Learned estimates of DFT results for possibly hypothetical materials

cubic Bi2Ti2Te7 (Fd-3m)
functional: ML-r²SCAN+U
bulk elastic modulus: 45 GPa

tetragonal Ce9SnGe2O6 (I4/mmm)
functional: ML-r²SCAN+rVV10
predicted E_gap: 0.0 eV

YSc3O6 (R3), Y on Sc's site
functional: ML-r²SCAN with HSE06 band edges
remark: further charges may be stable
ε(+1/0) − Ev: 0.5 eV

CoZn4Sb4Te (P3m1)
functional: ML-r²SCAN
E_f: -0.1 eV/atom

(010) orthorhombic MgTi5O11 surface (Pnma), from the bulk band edges
functional: ML-r²SCAN
VBM depth below vacuum: 7.4 eV

KAuUS3 (Cmcm)
functional: ML-HSE
predicted E_gap: 2.1 eV

orthorhombic Cd3ZnS4 (Cccm)
functional: ML-HSE
predicted E_gap: 2.3 eV

(110) monoclinic CsTlIn2Te4 surface (P21/c)
functional: ML-r²SCAN+rVV10
VBM depth below vacuum: 4.5 eV